Properties predicted by machine learning for materials that may not exist

* rhombohedral Ba₃BeZr₆Cl₁₈ (R3̄c): ML-HSE06 estimated band gap 1.87 eV
* K2RbTlBr4 (P2/m): ML-HSE06 estimated band gap 4.63 eV